Q: What does ML-HSE06 give for a P vacancy ($\mathrm{V_{P}}$) in MgBe$_5$P$_4$ [P2/m] (remark: further charges may be stable)?
A: The transition level ε(-/0) measured from the VBM is 1.42 eV.

Task: estimate the ML-r²SCAN+rVV10 result for Ta$_{0.98}$Pb$_{0.02}$O$_{2.47}$ glass (remark: a learned potential made the glass).
Answer: E$_{form}$ -3.01 eV/atom

Q: What does ML-HSE06 give for Y$_2$HfGeO$_7$ [P$\bar{1}$]?
A: The estimated band gap is 5.79 eV.

Q: What does ML-r2SCAN give for a film of OsB$_2$ on 4H-SiC(0001)?
A: The interfacial energy is 1.85 J/m^2.

Task: estimate the ML-r²SCAN+rVV10 with HSE06 band edges result for Al$_4$C$_3$(0001)/RbN$_3$(001).
Answer: valence band offset (Al$_4$C$_3$ relative to RbN$_3$) 2.67 eV

Q: What does ML-r2SCAN give for Sc$_2$S$_5$O$_{13}$ [P$\bar{1}$]?
A: The estimated band gap is 3.44 eV.

Task: estimate the ML-r2SCAN result for Ti$_3$Zr in contact with Al$_2$O$_3$ (remark: a learned potential made the glass).
Answer: unrelaxed interfacial separation energy per unit area 4.03 J/m^2

Q: What does ML-r²SCAN with hybrid band edges give for Ti$_{0.9}$Sn$_{0.1}$O$_{1.22}$N$_{0.52}$ in contact with GaN (remark: a learned potential made the glass; this method failed a lab check)?
A: The conduction band offset (barrier for electrons) is -0.01 eV.

Task: estimate the ML-r2SCAN result for the (010) surface of Li3YMn2Zr2N6 [Cm].
Answer: γ$_{surf}$ 1.61 J/m^2

Task: estimate the ML-r2SCAN result for amorphous P47Si29Al24 oxide (remark: a learned potential made the glass).
Answer: low-frequency dielectric constant 4.34

Q: What does ML-r²SCAN+rVV10 give for C$_{20}$H$_{36}$P$_6$RuAl$_2$ [P$\bar{1}$]?
A: The hole mass is 17.6 m₀.

Q: What does ML-r²SCAN+rVV10 give for the Pd(001)–wurtzite-type ZnO(11$\bar{2}$0) interface (remark: this method failed a lab check)?
A: The ideal work of separation (W$_{sep}$) is 1.64 J/m^2.

Task: estimate the ML-r2SCAN result for LaVO4 [I41/a].
Answer: hole mass 3.2 m₀

Q: What does ML-r²SCAN+rVV10 give for Cd5SeS4 [I-4]?
A: The hole mass is 0.94 m₀.

Q: What does ML-r2SCAN give for Li$_{14}$HfSi$_3$Te$_3$O$_{24}$ [P2$_1$]?
A: The shear modulus μ is 50 GPa.

Q: What does ML-r2SCAN give for a (110)-oriented surface of MoPt$_3$ [P$\bar{4}$3m]?
A: The γ$_{surf}$ is 2.18 J/m^2.

Task: estimate the ML-r²SCAN+rVV10 result for C$_{12}$H$_{10}$N$_2$O$_4$SZn [C2/c].
Answer: electron effective mass m* 6.5 m₀

Q: What does ML-r2SCAN give for amorphous W94Mo6 oxide (remark: a learned potential made the glass)?
A: The low-frequency dielectric constant is 12.6.

Task: estimate the ML model of a dielectric-dependent hybrid + spin-orbit coupling result for K0.5Ag0.5NbO3/BaSnO3 on SrSnO3(001) (remark: this method failed a lab check).
Answer: conduction band offset (BaSnO$_3$ relative to K$_{0.5}$Ag$_{0.5}$NbO$_3$) -0.04 eV

Q: What does ML-r2SCAN give for MnVCuSnS$_4$ [P1]?
A: The average lattice thermal conductivity κ$_L$ at 300 K without isotope scattering (Boltzmann transport equation, r2SCAN) is 1.52 W/m·K.

Task: estimate the ML-r2SCAN result for Sr$_2$ScPaGe$_2$Te$_6$As$_6$ [P$\bar{1}$].
Answer: formation energy per atom -0.78 eV/atom

Task: estimate the ML-HSE06 + spin-orbit coupling result for the AlAs$_{0.9375}$P$_{0.0625}$/In$_{0.125}$Al$_{0.875}$P interface, (001) orientation, at the in-plane lattice constant of GaAs (remark: this method failed a lab check).
Answer: conduction band offset (In$_{0.125}$Al$_{0.875}$P relative to AlAs$_{0.9375}$P$_{0.0625}$) -0.30 eV

Q: What does ML-r²SCAN with HSE06 band edges give for a film of PtZn on ZnO(10$\bar{1}$0) (remark: this method failed a lab check)?
A: The barrier height Φ$_{Bn}$ is 0.14 eV.

Task: estimate the ML-HSE06 result for ZnAuF5 [P-1].
Answer: estimated band gap 3.85 eV

Task: estimate the ML-r²SCAN+rVV10 result for the TaN(100)/single-layer MoS$_2$ contact.
Answer: unrelaxed separation energy per unit area 1.63 J/m^2

Q: What does ML-r2SCAN give for Ti$_2$Ir$_2$YAl [P$\bar{6}$m2]?
A: The formation energy per atom is -0.85 eV/atom.

Q: What does ML-r²SCAN and r²SCAN+rVV10 give for In6Si2GeTe2S [Pm]?
A: The ε(0) is 15.0.

Task: estimate the ML-r²SCAN, quasi-harmonic to first order result for Cd$_3$Si [Cmmm].
Answer: r2SCAN-calculated average linear thermal expansivity at T = 300 K 25.3 10⁻⁶/K

Q: What does ML-r2SCAN give for LaYMgNi$_9$ [R$\bar{3}$m]?
A: The estimated band gap is 0.00 eV.

Task: estimate the ML-r²SCAN+rVV10 result for C16H28Se6BN4 [P-1].
Answer: shear modulus μ 5.6 GPa

Task: estimate the ML model of a dielectric-dependent hybrid + spin-orbit coupling result for the β-Al$_{1.5}$In$_{0.25}$Ga$_{0.25}$O$_3$/β-Al$_{0.5}$In$_{0.25}$Ga$_{1.25}$O$_3$ interface, (001) orientation, at the in-plane lattice constant of β-Al$_{1.5}$In$_{0.5}$O$_3$ (remark: this method failed a lab check).
Answer: valence band offset (β-Al$_{1.5}$In$_{0.25}$Ga$_{0.25}$O$_3$ relative to β-Al$_{0.5}$In$_{0.25}$Ga$_{1.25}$O$_3$) -0.36 eV

Q: What does ML-r²SCAN+U give for the (100) surface of Cs3Ni2TaO6 [C2/m]?
A: The IP is 1.98 eV.